Estimates from a network trained on simulations (not calculations)

We ran ML-r2SCAN+U shifted to the HSE06 gap on Ba4Rh3O10 (space group P21/c) and found that its lowest photon energy with direct absorption coefficient α_dir ≥ 10 μm⁻¹ is 1.34 eV. We ran ML-r²SCAN on sodium copper germanide (NaCu3Ge2) (space group Imma) and found that its ε2^inter(0.75 eV) is 37.4. When Na2Se (space group Cmcm) is calculated with ML-r²SCAN, the B is 27 GPa. When C10H12CuN2O8Sn2 (space group P2_1/c) is calculated with ML-r2SCAN+rVV10, the P-wave velocity VP is 3.87 km s⁻¹.